Surrogate-model predictions

Task: estimate the ML-estimated HSE06 result for Hf on In's site next to interstitial vanadium (V, which isn't a vacancy) in InGaZnO4 (P2/m) (an ordered alloy).
Answer: binding energy (positive if they attract) (between neutral defects) 0.2 eV

Q: What does estimated HSE give for Be on the Zn site next to a vanadium interstitial in zinc blende ZnS?
A: The binding energy (energy cost of separating the pair) for Fermi energy at the valence band edge is 0.32 eV.

Task: estimate the surrogate HSE06 result for the Fe-on-B substitution adjacent to a single F atom replacing N in c-BN.
Answer: charge-conserving binding energy for F_N(0) + Fe_B(-1) → F_N–Fe_B(-1) 2.63 eV

Task: estimate the ML-HSE06 result for the nearest-neighbour pair of the Zr_Ga substitutional defect and substitutional Nb on the Ga site in zinc-blende GaP.
Answer: binding energy (positive if they attract) (Fermi level at the valence band's top) -0.55 eV

Task: estimate the surrogate HSE06 result for the O interstitial and a single Li interstitial side by side in rutile GeO2 (P42/mnm).
Answer: energy lowering upon pairing, Li_i(+1) + O_i(-2) → Li_i–O_i(-1) 1.56 eV

Q: What does ML-estimated HSE06 give for a Li interstitial beside Be substituting for Sn in rutile SnO2?
A: The charge-conserving binding energy for Be_Sn(-1) + Li_i(+1) → Be_Sn–Li_i(0) is 1.22 eV.

Q: What does surrogate HSE06 give for the 1NN complex of Re substituting for Hf with the Te_O substitutional defect in baddeleyite-type HfO2?
A: The binding energy (positive if they attract) (Re_Hf(+3) + Te_O(+4) → Re_Hf–Te_O(+7)) is -1.77 eV.

Task: estimate the ML-predicted HSE06 result for substitutional yttrium on the zirconium sublattice beside lithium replacing a hafnium atom in Hf0.5Zr0.5O2 in hafnia's polar orthorhombic form, with Hf and Zr in alternate (001) planes.
Answer: binding energy (Fermi level at the host's own trapped hole's level) 1.06 eV

Task: estimate the estimated HSE06 result for Ag occupying one W site as a nearest neighbour of P substituting for W in 2H-WSe2.
Answer: complex binding energy, Ag_W(-2) + P_W(-1) → Ag_W–P_W(-3) -0.25 eV

Task: estimate the ML-predicted HSE06 result for the Ga_N-In_Al complex in wurtzite AlN.
Answer: reaction energy gain for Ga_N(+4) + In_Al(0) → Ga_N–In_Al(+4) 0.56 eV

Task: estimate the surrogate HSE06 result for Mo on the Sn sublattice with substitutional Zn on the Sn site as its nearest neighbour in litharge-type SnO.
Answer: charge-neutral pair binding energy 1.14 eV

Q: What does ML-predicted HSE06 give for the Ta_Zr-Na_i complex in m-ZrO2?
A: The binding energy for all-neutral constituents is 0.33 eV.

Q: What does ML-predicted HSE06 give for Li on Ga's site next to P on Ga's site in wurtzite GaN?
A: The complex binding energy, Li_Ga(-1) + P_Ga(+2) → Li_Ga–P_Ga(+1) is 1.47 eV.

Q: What does ML-estimated HSE06 give for a B_Ga substitution paired with a Fe atom at an interstitial site in β-Ga2O3?
A: The binding energy of the pair in charge state +1 is 0.6 eV.

Q: What does ML-estimated HSE06 give for In on the Al site paired with an extra, interstitial Co atom in theta-Al2O3?
A: The binding energy, neutral complex from neutral partners is 0.34 eV.

Q: What does surrogate HSE06 give for substitutional Al on the Ce sublattice paired with Zn at a Ce site in cubic CeO2?
A: The binding energy (positive if they attract) (Al_Ce(+1) + Zn_Ce(+1) → Al_Ce–Zn_Ce(+2)) is 1.06 eV.